Estimates, from a fitted model

For each compound: ML-estimated static dielectric constant; ML-estimated formation enthalpy [eV/at.]; ML-estimated band gap [eV]; ML-estimated shear modulus [GPa]
Ca2(BO3)Br, 7.9 -3.04 5.95 28
monoclinic ordered Ba0.2Ca0.8O (C2/m), 16.1 -3.19 5.63 65
Mn3SiNi3O11, 11.4 -1.89 1.80 80
KNdPO4, 11.9 -3.18 6.72 41
WI2O2, 13.7 -1.25 1.29 18
Ba2YbNbCe0.0072V0.0108O6.04, 34.7 -3.46 3.85 72
LiMg4H18SBrO16, 6.0 -1.61 6.57 20
Sm2CuS4, 17.3 -1.83 1.78 35
HfZn2MoO6, 16.7 -2.44 2.19 65
Sr0.1Ba1.9Ce0.018HoNbO6.036, 39.8 -3.44 3.79 80
Ba4GdB3O10, 11.8 -3.20 5.44 34
Bi2.91Ru0.09AlS0.905O0.1, 37.4 -0.29 0.32 13
CuCl0.4F1.6, 5.4 -1.60 3.03 20
PrReMoO8, 10.8 -2.29 2.86 25
LiAuO2, 10.2 -0.99 1.91 42
AgBiMoSO8, 21.0 -1.48 2.83 25
SrBi2B4O10, 13.1 -2.34 3.56 32
Sr2MgTeO6, 13.9 -2.66 4.29 80
Li3Sb0.98Bi0.02B0.059O4.089, 10.8 -2.11 4.31 55
YTlO3, 14.1 -2.40 2.63 52
Sr5Ta3.61Nb0.39O15, 34.2 -3.31 4.28 65
Mn7C12Ge, 13.1 0.24 1.80 63
CsNdTa2O7, 46.1 -3.18 3.86 60
CaSiP2, 16.3 -0.83 2.06 31
Sr3Nb2P2O13, 15.1 -3.08 3.76 44
CaCo0.8464Ni0.0736Al0.16Si1.92O6, 8.3 -2.94 3.93 67
NbNdO6Ti, 34.7 -3.35 3.54 66
V2Ta2Pb5O15, 66 -2.16 2.92 30
cubic Ba1.94Sr0.06HoNbCe0.018O6.04 (Fm-3m), 40.7 -3.43 3.79 80
Rb2Co2Se3O12, 7.0 -1.24 3.44 21
KAgGe2O5, 8.2 -1.68 3.26 27
MgHf2Si2S9, 12.3 -1.35 2.64 27